Estimates, from a fitted model

# ML-estimated Debye temperature θ_D [kelvin]; ML-estimated thermal conductivity [W/(m K)]; ML-estimated volume per atom V₀ [Å³]
Ni0.37Ru0.63 = 480 57 12.68
LuCo2Zn = 290 19 15.27
Ce0.74La0.26 = 130 7.7 34.7
Sm3Ge2O9 = 390 2.8 13.74
Cr0.53Fe1.47As = 330 3.6 12.93
CuRh2Se3.58Te0.42 = 190 1.7 19.36
Ca0.3Sn0.4Se0.6Te0.7 = 170 0.61 30.3
Zn2Ge (Fm-3m) = 310 26 17.94
Mg2SrP2 = 420 6.9 23.2
DySn7Au2 = 180 17 24.2
SrSi2O5 = 550 2.8 11.97
Zr2AlN = 540 28 16.01
NiVSe5 = 220 1.3 20.7
Sb2Se3B = 180 1.4 25.6
Fe0.6Mg0.38Ti0.012Mn0.008CO3 = 570 4.8 9.72
Mo2.29Re2.71Si3 = 360 10 13.95